# Approximate values from a learned model for possibly hypothetical materials (not simulated directly)

When PbZr0.5Ti0.5O3/BaGeO3 on KNbO3(001) is calculated with an ML model of a dielectric-dependent hybrid + SOC (remark: this method failed a lab check), the hole barrier from the first layer into the second is 0.9 eV.

We ran an ML model of a dielectric-dependent hybrid + SOC on the KTa0.5Nb0.5O3/La0.5Y0.5ScO3 interface on a (001) La0.5Bi0.5LuO3 substrate (remark: this method failed a lab check) and found that its hole barrier from the first layer into the second is 0.3 eV.

We ran an ML model of a dielectric-dependent hybrid + SOC on β-Al0.25In0.25Ga1.5O3/β-Al0.5In0.5GaO3 on β-Al0.75In0.5Ga0.75O3(001) (remark: this method failed a lab check) and found that its hole barrier from the first layer into the second is -0.1 eV.

When β-Al0.75In0.5Ga0.75O3/β-Al1.25In0.25Ga0.5O3 on β-Al0.5Ga1.5O3(010) is calculated with an ML model of a dielectric-dependent hybrid + SOC (remark: this method failed a lab check), the hole barrier from the first layer into the second is 0.2 eV.

We ran an ML model of a dielectric-dependent hybrid + SOC on the KTaO3/K0.5Na0.5Nb0.5Sb0.5O3 interface on a (001) KTaO3 substrate (remark: this method failed a lab check) and found that its hole barrier from the first layer into the second is 0.2 eV.

When the SrZrO3/Ba0.5Pb0.5Hf0.25Ti0.75O3 interface on a (001) K0.5Ag0.5NbO3 substrate is calculated with an ML model of a dielectric-dependent hybrid + SOC (remark: this method failed a lab check), the hole barrier from the first layer into the second is -1.2 eV.

We ran an ML model of a dielectric-dependent hybrid + SOC on the SrZr0.25Hf0.75O3/CaSnO3 interface on a (001) KTaO3 substrate (remark: this method failed a lab check) and found that its hole barrier from the first layer into the second is 0.3 eV.

We ran an ML model of a dielectric-dependent hybrid + SOC on the β-Al1.25In0.25Ga0.5O3/β-Al1.25Sc0.5Ga0.25O3 interface on a (−201) β-AlIn0.5Ga0.5O3 substrate (remark: this method failed a lab check) and found that its hole barrier from the first layer into the second is 0.1 eV.

We ran an ML model of a dielectric-dependent hybrid + SOC on the β-Al0.75Ga1.25O3/β-Al1.5In0.25Ga0.25O3 interface on a (−201) β-Al1.25In0.25Ga0.5O3 substrate (remark: this method failed a lab check) and found that its hole barrier from the first layer into the second is 0.0 eV.

When the β-Al0.5In0.25Ga1.25O3/β-Al0.75Ga1.25O3 interface on a (010) β-Al1.5In0.5O3 substrate is calculated with an ML model of a dielectric-dependent hybrid + SOC (remark: this method failed a lab check), the hole barrier from the first layer into the second is 0.1 eV.

We ran an ML model of a dielectric-dependent hybrid + SOC on the PbTiO3/Y0.5Bi0.5Sc0.25Lu0.75O3 interface on a (001) KTaO3 substrate (remark: this method failed a lab check) and found that its hole barrier from the first layer into the second is -0.1 eV.

We ran an ML model of a dielectric-dependent hybrid + SOC on the β-Al0.25In0.25Ga1.5O3/β-Al1.25Ga0.75O3 interface on a (010) β-Al0.75Ga1.25O3 substrate (remark: this method failed a lab check) and found that its hole barrier from the first layer into the second is 0.1 eV.

When NaNbO3/SrHfO3 on SrTiO3(001) is calculated with an ML model of a dielectric-dependent hybrid + SOC (remark: this method failed a lab check), the hole barrier from the first layer into the second is 0.3 eV.

When the Ba0.5Sr0.5Hf0.5Ti0.5O3/PbHf0.5Ti0.5O3 interface on a (001) SrTiO3 substrate is calculated with an ML model of a dielectric-dependent hybrid + SOC (remark: this method failed a lab check), the hole barrier from the first layer into the second is -1.2 eV.

When SrSn0.5Ti0.5O3/KTa0.5Sb0.5O3 on Ba0.5Sr0.5HfO3(001) is calculated with an ML model of a dielectric-dependent hybrid + SOC (remark: this method failed a lab check), the hole barrier from the first layer into the second is 0.1 eV.

We ran an ML model of a dielectric-dependent hybrid + SOC on NaSbO3/La0.5Y0.5ScO3 on Ba0.5Sr0.5ZrO3(001) (remark: this method failed a lab check) and found that its hole barrier from the first layer into the second is -0.3 eV.